Crystal	Space group	System	Theory	Remark	Result
Hg2Co2In	P4/mbm	(2 0 1)-oriented surface	ML-RPBE	-	E_ads(C) from RPBE 2.8 eV
LiTa3O8	P63	-	ML-HSE06	-	predicted band-gap energy 5.0 eV
ordered Cs1.5K0.5TeO4	P-3m1	(01-11)-oriented surface, from the bulk band edges	ML-r2SCAN	-	VBM depth below vacuum 5.8 eV
CaO2	P42/mnm	-	ML-HSE06	-	high-frequency dielectric constant ε∞ 2.8
Ba3B2O6	R-3	-	ML-HSE06	without LO-TO splitting	highest-frequency Γ mode without LO–TO splitting 1267 cm-1
NaCa2BiTi4O12	Pm	-	ML-r2SCAN	-	me* 1.3 mₑ
orthorhombic Pd3S (111) covered by hexagonal Ti3SiC2 (0001)	-	-	ML-r²SCAN+rVV10	this method failed a lab check	separation work 4.6 J/m²
YIn0.75Sc0.25O3/KTaO3 interface, strained to CaHfO3 (001)	-	-	an ML model of a dielectric-dependent hybrid with spin–orbit coupling	this method failed a lab check	hole barrier from YSc0.25In0.75O3 into KTaO3 0.1 eV